Crystal & Symmetry & System & Method & Remark & Result \\
\hline
GaCaSrBO5 & P1 & - & ML-r2SCAN & without LO-TO splitting & top optical phonon 1194 cm⁻¹ \\
WTeC & P63mc & - & ML-r2SCAN & - & estimated band gap 0.00 eV \\
TaRh3 contact on BP(001) & - & - & ML-r2SCAN & - & interface energy 1.33 J/m² \\
bilayer NiI2O6 & - & - & ML-r2SCAN+rVV10 & this method failed a lab check & work of separation 0.752 J/m² \\
PtGeO4 & Im-3m & - & ML-GW (G0W0@HSE06) & - & estimated band gap 3.84 eV \\
SnZrO4 & Cmmm & Cl_{i} center & an ML model of the study of a defect (r2SCAN, against HSE06's band edges) & further charges may be stable & defect's formation energy in mid-gap, under the growth that favours it 5.81 eV \\
(112) V3TiHfAc3N3 surface & P4mm & - & ML-r2SCAN & - & surface energy 1.23 J/m² \\
(100) Mg7Ti5 surface & C2/m & - & an ML model of the study of adsorption in HSE06 (starting from r2SCAN's structures) & - & adsorption energy of H by HSE06 -0.64 eV \\
Ti2N(111) (anti-rutile type) covered by Ir(001) & - & - & ML-r2SCAN+rVV10 & this method failed a lab check & work of separation 4.99 J/m² \\
SrTi deposited on HfO2 & - & - & ML-r2SCAN & a learned potential made the glass; this method failed a lab check & effective work function 3.26 eV \\
Li3AlO3 & C2221 & - & ML-r2SCAN & - & hole mass 5.8 m_e \\
InVO4 & P31m & (10-10) surface & ML-r2SCAN & - & surface energy 0.70 J/m² \\
β-(In0.25Ga0.75)2O3/β-Al1.25In0.25Ga0.5O3 heterojunction, coherently strained to (001)-oriented β-AlIn0.25Ga0.75O3 & - & - & an ML model of a dielectric-dependent hybrid + spin-orbit coupling & this method failed a lab check & electron barrier from the first layer into the second 1.02 eV \\
Bi2Se3 monolayer/Mg(10-10) interface & - & - & ML-r2SCAN+rVV10 & - & unrelaxed work of separation 1.86 J/m² \\
Be2CdMg2Se5 & C2 & - & ML-HSE06 & - & estimated band gap 3.48 eV \\
trigonal Ag2F(10-10)/rock-salt CdO(100) contact & - & - & ML-r2SCAN+rVV10 with HSE06 band edges & this method failed a lab check & electron barrier -0.58 eV \\
Pmc21 AlInN2(010) [wurtzite (10-10)] on Fd-3m Si(110), fit 2 & - & - & ML-r2SCAN+rVV10 with HSE06 band edges & - & valence offset (film less substrate) -1.55 eV \\
ScMo2 & P-3m1 & (0001) surface & ML-r2SCAN+rVV10 & - & work function 3.15 eV \\
hexagonal CuS(0001)/cubic BeS(110) contact & - & - & ML-r2SCAN+rVV10 with HSE06 band edges & this method failed a lab check & electron barrier 1.11 eV \\
MoSr deposited on HfO2, with 2 O/nm² at the interface & - & - & ML-r2SCAN & a learned potential made the glass & unrelaxed work of separation 2.68 J/m² \\
SnHfO4 & I41/amd & neutral v_{O} center, oxygen chemical potential at its upper limit & ML-r2SCAN & - & defect formation energy 3.51 eV \\
(310) Bi13Sn6Sr12 surface & I-43d & - & ML-r2SCAN & - & adsorption energy of N by r2SCAN 0.36 eV \\
(114) MnW3 surface & P4/mmm & - & ML-r2SCAN & - & surface energy 3.27 J/m² \\
Cu2FeS3 & I4/mcm & - & ML-r2SCAN & - & shear modulus 20.3 GPa \\
(0001) Mg3CaTe4 surface & R-3m & - & ML-r2SCAN+rVV10 & - & ionization potential 5.36 eV \\
amorphous Ga42Zn34In12Zr12 oxide & - & - & ML-r2SCAN+rVV10 & a learned potential made the glass & density 5.56 g/cm³ \\
(210) Sr2BaSbN surface & P4/mmm & - & ML-r2SCAN+rVV10 & - & work function 2.23 eV \\
In4Cd3MnSe5S3 & P21 & - & ML-r2SCAN+rVV10 & - & bulk modulus 44.7 GPa \\
Cr2InS4 & Fd-3m & neutral v_{S} center, sulfur chemical potential at its upper limit & ML-r2SCAN & - & defect formation energy 2.30 eV \\
BaSO4(001) (baryte type) covered by NiAl(110) & - & - & ML-r2SCAN+rVV10 with HSE06 band edges & - & electron barrier 3.85 eV \\
K3ZnCdI3Br4 & P2/c & - & ML-r2SCAN & - & electronic permittivity by r2SCAN 3.22 \\
ScLuN2O8 & Pcca & - & ML-r2SCANh & - & estimated band gap 5.06 eV \\